Output of a DFT surrogate for real and hypothetical materials (not simulated directly).

Formula  Space group  Case  Theory  Remark  Result
AsGaSZn  R3m  arsenic vacancy (V_As)  ML-r2SCAN with HSE06 band edges  further charges may be stable  transition level above valence band (0/-1) 0.9 eV
PCu2SbS4  Pmn21  (103) surface  ML-r2SCAN+rVV10  -  surface energy 0.4 J/m2
amorphous Bi48Te24Se28  -  -  ML-r2SCAN+rVV10  a learned potential made the glass  density 6.9 g/cm³
Cd3Al2Te6  R3  -  ML-HSE06  -  estimated band gap 2.2 eV
AgMnO7P2  C2  -  ML-r2SCAN+U  -  estimated band gap 0.3 eV
Hg3NpTe2Br6  C2/m  -  ML-r2SCAN+U  -  electron effective mass 13 m_e
Ga3Si3Zn2  C2/m  -  ML-r2SCAN+rVV10  -  plasma frequency 5.8 eV
O8RbTbTl2V2  P-3m1  -  ML-r2SCAN  -  static dielectric constant 19
Ga7Na2  R-3m  -  ML-r2SCAN  -  shear modulus 26 GPa
KRbNaAgO2  I4/mmm  -  ML-r2SCAN  -  electronic permittivity by r2SCAN 3.2
amorphous Sn0.8Nd0.2O1.9 on 4H-SiC  -  -  ML-r2SCAN with hybrid band edges  a learned potential made the glass; this method failed a lab check; 4f levels left out  electron barrier -1.7 eV
amorphous Bi61As39 oxide  -  -  ML-r2SCAN with HSE06's shift  a learned potential made the glass; this method failed a lab check  estimated Tauc gap 3.8 eV
glassy 26.8Ta2O5–18.1Al2O3–29SrO–26.1TiO2 (mol%)  -  -  ML-r2SCAN+rVV10  a learned potential made the glass  formation energy -3.2 eV/atom
glassy 74.2PbO–14.5Ga2O3–11.3Nb2O5 (mol%)  -  -  ML-r2SCAN with HSE06's shift  a learned potential made the glass; this method failed a lab check  estimated Tauc gap 3.2 eV
amorphous Si69Ta21Al10 oxynitride with 24% N  -  -  ML-r2SCAN  a learned potential made the glass  estimated gap with tail states 2.6 eV
C22H24Zn2N10O12S2  P-1  -  ML-r2SCAN+rVV10  -  bulk modulus 21 GPa
(112) ordered BaMg0.5Zn1.5 surface  Cmcm  -  ML-r2SCAN  -  surface energy 0.5 J/m2
(001) CaCoLaO6Ti surface  P21  -  ML-r2SCAN+U  -  surface energy 1.5 J/m2
P7Ta3  Im-3m  -  ML-PBEsol with spin–orbit coupling  -  resistivity at 300 K 68 μΩ cm
glassy Sr0.6Si0.4O1.125N0.183  -  -  ML-r2SCAN  a learned potential made the glass  formation energy -2.9 eV/atom
glassy Sb16Ga28S56  -  -  an ML model of a learned potential  -  density 3.8 g/cm³
BiO6PbW  P-31c  -  ML-r2SCAN  -  plasma frequency 2.0 eV
ScPd2Ga on ZnTe(110)  -  -  ML-r2SCAN with HSE06 band edges  this method failed a lab check  electron barrier 0.9 eV
Pd(111) on a Mo-terminated Mo3Si(001) substrate  -  -  ML-r2SCAN+rVV10  this method failed a lab check  work of separation 4.4 J/m²